These calculated values have been blurred a little, so none is exact

compound  symmetry  system  theory  remark  result
zinc-blende InP  F-43m  C on P's site next to a vacancy of In  approximate HSE06  C_P–v_In can rearrange into a lower defect; v_In can rearrange into a lower defect  binding energy (positive if they attract) (Fermi level at the conduction band's bottom) -0.69 eV
bulk hexagonal BN  -  first-neighbour pair formed by the C-on-N substitution and a vacancy on the B sublattice  approximate HSE06  C_N–v_B can rearrange into a lower defect; v_B can rearrange into a lower defect  binding energy (positive if they attract) (C_N(0) + v_B(-1) → C_N–v_B(-1)) 1.31 eV
wurtzite GaN  -  H_i interstitial beside lithium replacing a gallium atom  approximate HSE06  -  binding energy of the pair in charge state -1 2.74 eV
quartz (SiO2)  P3221  nearest-neighbour configuration of the F interstitial and As substituting for Si  approximate HSE06  the host may rearrange around As_Si–F_i(-2); F_i can rearrange into a lower defect  equilibrium binding energy at the conduction band's bottom -0.09 eV
zinc-blende AlAs  -  As vacancy beside an O atom occupying an As site  approximate HSE06  the host may rearrange around O_As–v_As(+1); O_As–v_As can rearrange into a lower defect  association energy for O_As(+1) + v_As(0) → O_As–v_As(+1) 0.82 eV
α-SnO  P4/nmm  complex of the K_Sn substitutional defect and N occupying one O site at nearest-neighbour separation  approximate HSE06  -  binding energy for K_Sn(-1) + N_O(-1) → K_Sn–N_O(-2) -0.78 eV
MgO  Fm-3m  Ti in place of one Mg atom next to a H atom at an interstitial site  approximate HSE06  -  binding energy at E_F = mid-gap -0.25 eV
crystalline InGaZnO4, with Ga and Zn ordered in rows  -  nearest-neighbour configuration of Mg at a site normally held by Zn and the Sn_Ga substitutional defect  approximate HSE06  -  defect-pair binding energy for Mg_Zn(0) + Sn_Ga(+1) → Mg_Zn–Sn_Ga(+1) 0.38 eV
β-Ga2O3  -  complex of S substituting for O and Ti occupying one Ga site at nearest-neighbour separation  approximate HSE06  -  binding energy (positive if they attract) (Fermi level at the conduction band's bottom) 0.29 eV
polar orthorhombic HfO2  -  N_O substitutional defect as a nearest neighbour of Ti substituting for Hf  approximate HSE06  some electrons of N_O–Ti_Hf(-6) may be the host's own; N_O–Ti_Hf(-6) may not be converged  binding energy associated with N_O(-1) + Ti_Hf(-2) + 3 e⁻ → N_O–Ti_Hf(-6) -0.12 eV
silicon  -  Zn on Si's site next to interstitial Cu  approximate HSE06  -  neutral binding energy 1.85 eV
ZrSiO4  I41/amd  Y_Zr substitution beside La replacing a Zr atom  approximate HSE06  -  binding energy for La_Zr(0) + Y_Zr(-1) → La_Zr–Y_Zr(-1) -0.22 eV
bixbyite In2O3  Ia-3  nearest-neighbor pair of substitutional nitrogen on the oxygen sublattice and germanium on the indium site  approximate HSE06  -  binding energy (positive if they attract) (Ge_In(+1) + N_O(+2) → Ge_In–N_O(+3)) 0.57 eV
α-Al2O3  -  Ca replacing an Al atom beside Ca replacing an Al atom  approximate HSE06  the host may rearrange around Ca_Al–Ca_Al(+1)  binding energy associated with Ca_Al(0) + Ca_Al(+1) → Ca_Al–Ca_Al(+1) 1.15 eV
rutile GeO2  -  single F atom replacing O and the Sb_Ge substitutional defect side by side  approximate HSE06  -  binding energy with the Fermi level at mid-gap -0.91 eV
monoclinic ZrO2  -  yttrium replacing a zirconium atom beside substitutional magnesium on the zirconium sublattice  approximate HSE06  the host may rearrange around Mg_Zr–Y_Zr(+2); the host may rearrange around Mg_Zr(+1); the host may rearrange around Y_Zr(+1)  binding energy associated with Mg_Zr(+1) + Y_Zr(+1) → Mg_Zr–Y_Zr(+2) 0.94 eV
wurtzite ZnO  -  vacancy left by a missing Zn atom as a nearest neighbour of an interstitial H atom  approximate HSE06  -  defect-pair binding energy for v_Zn(-1) + H_i(+1) → v_Zn–H_i(0) 2.63 eV
C  Fd-3m  As on the C sublattice with the As-on-C substitution as its nearest neighbour  approximate HSE06  -  binding energy (positive if they attract) (As_C(+1) + As_C(+1) → As_C–As_C(+2)) -3.36 eV
4H-SiC  P63mc  complex of boron substituting for silicon and an extra, interstitial oxygen atom  approximate HSE06  B_Si–O_i can rearrange into a lower defect  binding energy, neutral complex from neutral partners 2.19 eV
Hf0.5Zr0.5O2 in hafnia's polar orthorhombic form, with Hf and Zr in alternate (001) planes  -  C at an O site paired with W substituting for Hf  approximate HSE06  -  binding energy (positive if they attract) (C_O(-2) + W_Hf(+2) → C_O–W_Hf(0)) 3.49 eV
diamond-cubic Ge  -  single B atom replacing Ge adjacent to Sn substituting for Ge  approximate HSE06  -  binding energy (positive if they attract) (B_Ge(-1) + Sn_Ge(0) → B_Ge–Sn_Ge(-1)) 0.63 eV
zinc-blende CdTe  F-43m  complex of P at a Te site and a missing Cd atom  approximate HSE06  P_Te–v_Cd can rearrange into a lower defect  binding energy of the complex formed via P_Te(-1) + v_Cd(-1) → P_Te–v_Cd(-2) 0.32 eV
cubic Y2O3  Ia-3  single F atom replacing O paired with a single O vacancy at nearest-neighbour distance  approximate HSE06  F_O–v_O(-1) has rearranged away from the named sites  binding energy (positive if they attract) (F_O(-1) + v_O(0) → F_O–v_O(-1)) 0.17 eV
hexagonal La2O3  -  nearest-neighbour pair of Al on the La sublattice and the N-on-O substitution  approximate HSE06  the host may rearrange around Al_La–N_O(+7); Al_La–N_O(+7) may not be converged; the host may rearrange around N_O(+7); N_O(+7) may not be converged  energy gain upon Al_La(0) + N_O(+7) → Al_La–N_O(+7) 2.09 eV
orthorhombic Si2N2O  -  nearest-neighbour configuration of one B atom in place of a host Si atom and the Al-on-Si substitution  approximate HSE06  -  pair binding energy at total charge 0 0.56 eV
zinc-blende GaP  -  Zn_Ga substitutional defect and substitutional Cd on the Ga site on neighbouring sites  approximate HSE06  -  binding energy for E_F pinned at the valence band's top 0.36 eV
cubic GaAs  -  O replacing an As atom beside Ga at an As site  approximate HSE06  -  E_B (neutral) 2.09 eV
β-Si3N4  P63/m  one C atom in place of a host N atom and an extra O atom between lattice sites on neighbouring sites  approximate HSE06  -  binding energy (positive if they attract) (C_N(+1) + O_i(0) → C_N–O_i(+1)) 2.42 eV
bulk 2H-MoS2  -  Cl_S-W_Mo pair  approximate HSE06  -  binding energy of the complex formed via Cl_S(0) + W_Mo(0) → Cl_S–W_Mo(0) -0.51 eV
zircon-type HfSiO4  -  empty Hf lattice site as a nearest neighbour of the V_O defect  approximate HSE06  the host may rearrange around v_Hf–v_O(+3); v_Hf–v_O(+3) may not be converged; the host may rearrange around v_Hf(+1)  binding energy of the pair in charge state +3 1.69 eV
rhombohedral perovskite LaAlO3  -  nearest-neighbor pair of an Al vacancy and substitutional Hf on the Al sublattice  approximate HSE06  -  fixed-charge binding energy for Hf_Al(+1) + v_Al(-3) → Hf_Al–v_Al(-2) 0.12 eV
wurtzite AlN  -  C substituting for N adjacent to Ge occupying one Al site  approximate HSE06  -  binding energy of the pair in charge state 0 1.87 eV